Formula	Symmetry	Functional	Estimated band gap [eV]
monoclinic GeN₂SZr₄	P2₁/c, No. 14	ML-r²SCAN	0.00
FrYMo2O8	I-4	ML-r²SCAN	3.74